Machine-learning estimates, not calculations

Formula & Theory & Remark & W$_{sep}$ [J m-2] \\
\hline
P6$_{4}$22 TaSi$_{2}$(10$\bar{1}$0)/P$\bar{3}$m1 Ta$_{2}$C(0001) & ML-r2SCAN+rVV10 & - & 4.35 \\
I4/mcm V$_{5}$Si$_{3}$(100)/Pm$\bar{3}$m HfRu(110) & ML-r2SCAN+rVV10 & - & 4.18 \\
P6/mmm SrPd5(0001) on P63/mmc Nb2AlC(0001) & ML-r2SCAN+rVV10 & - & 5.42 \\
triclinic HfZrO4(001) [baddeleyite (001)]/rhombohedral BaSnF6(10-10) interface & ML-r2SCAN+rVV10 & - & 1.3 \\
Fd$\bar{3}$m PrPt$_{2}$(100)/Fd$\bar{3}$m NdPt$_{2}$(100) & ML-r2SCAN+rVV10 & - & 4.05 \\
Pnma IrSi(011)/Pm$\bar{3}$m TmMg(110) & ML-r2SCAN+rVV10 & - & 3.58 \\
Fm$\bar{3}$m SrCl$_{2}$(110)/I$\bar{4}$2d CdSnAs$_{2}$(110) & ML-r2SCAN+rVV10 & - & 0.33 \\
Pnma BaCeO$_{3}$(010)/P6$_{3}$/m PrBr$_{3}$(11$\bar{2}$0) & ML-r2SCAN+rVV10 & - & 0.36 \\
Fd$\bar{3}$m MgCu$_{2}$(111)/Cmcm TaB(001) & ML-r2SCAN+rVV10 & - & 3.86 \\
P4/nmm PaAs2(001) on Pna21 ZnCl2(010) & ML-r2SCAN+rVV10 & this method failed a lab check: work of separation & 0.72 \\
Pnma TiSi(210)/P$\bar{6}$2m TaN(10$\bar{1}$0) & ML-r2SCAN+rVV10 & - & 3.58 \\
I4/mmm Gd$_{2}$BiO$_{2}$(103)/I4/mmm Th$_{2}$N$_{2}$Te(101) & ML-r2SCAN+rVV10 & this method failed a lab check: work of separation & 1.02 \\
I$\bar{4}$3m Ca$_{4}$Al$_{6}$O$_{13}$(100)/P4/nmm SnO(001) & ML-r2SCAN+rVV10 & - & 0.31 \\
Pm$\bar{3}$m LaB$_{6}$(111)/Fd$\bar{3}$m CoCr$_{2}$O$_{4}$(111) & ML-r2SCAN+rVV10 & this method failed a lab check: work of separation & 1.49 \\
I4/mcm TlInSe$_{2}$(100)/I$\bar{4}$2m Cu$_{2}$HgGeS$_{4}$(110) & ML-r2SCAN+rVV10 & - & 0.32 \\
R$\bar{3}$ ZnSnF$_{6}$(01$\bar{1}$2)/Pnma GdScO$_{3}$(110) & ML-r2SCAN+rVV10 & - & 1.16 \\
P$\bar{3}$1m Ta$_{2}$N(11$\bar{2}$$\bar{1}$)/P6$_{3}$/mmc Mg(0001) & ML-r2SCAN+rVV10 & - & 2.5 \\
Fm$\bar{3}$m ErSb(100)/P6$_{3}$/mcm Zr$_{5}$Al$_{3}$C(10$\bar{1}$0) & ML-r2SCAN+rVV10 & - & 1.79 \\
C2/m Ni$_{3}$Sn$_{4}$(20$\bar{1}$)/Immm Rb$_{2}$PtS$_{2}$(011) & ML-r2SCAN+rVV10 & this method failed a lab check: work of separation & 0.55 \\
P4/mbm Mo3B2(100) on P-3m1 Ag2F(10-10) & ML-r2SCAN+rVV10 & - & 2.79 \\
Pm-3m TiRu(100) on P42/mnm RuO2(100) & ML-r2SCAN+rVV10 & - & 5.74 \\
Pnma LaAsTe(001)/Pnnm In$_{4}$Se$_{3}$(100) & ML-r2SCAN+rVV10 & - & 0.95 \\
Fm$\bar{3}$m NiSi$_{2}$(111)/P3$_{1}$21 Se(10$\bar{1}$0) & ML-r2SCAN+rVV10 & this method failed a lab check: work of separation & 1.11 \\
Cmcm TaB(010)/Pnnm PtGe$_{2}$(101) & ML-r2SCAN+rVV10 & - & 4.14 \\
I4$_{1}$/amd HfSiO$_{4}$(110)/P$\bar{3}$1m BaSb$_{2}$O$_{6}$(11$\bar{2}$0) & ML-r2SCAN+rVV10 & - & 1.59 \\
Cmc2$_{1}$ Bi$_{2}$SiO$_{5}$(110)/R$\bar{3}$c InF$_{3}$(10$\bar{1}$4) & ML-r2SCAN+rVV10 & - & 1.79 \\
P6/mmm YGa$_{2}$(10$\bar{1}$1)/I4/mmm BaO$_{2}$(110) & ML-r2SCAN+rVV10 & this method failed a lab check: work of separation & 0.8 \\
Fm$\bar{3}$m Al(111)/P$\bar{3}$m1 SnS$_{2}$(0001) & ML-r2SCAN+rVV10 & this method failed a lab check: work of separation & 1.5 \\
Ba(110) on OsO2(101) (rutile structure) & ML-r2SCAN+rVV10 & this method has passed no lab check, and failed one on pairs that react & 2.42 \\
P6$_{3}$/mcm Ti$_{5}$Si$_{3}$(10$\bar{1}$0)/Pm$\bar{3}$m TbMg(100) & ML-r2SCAN+rVV10 & - & 2.93 \\
Cmcm YGe(010)/P3$_{1}$21 Te(10$\bar{1}$0) & ML-r2SCAN+rVV10 & this method failed a lab check: work of separation & 1.6 \\
Im$\bar{3}$m W(110)/P2$_{1}$/c La$_{2}$Si$_{2}$O$_{7}$(011) & ML-r2SCAN+rVV10 & this method failed a lab check: work of separation & 0.97 \\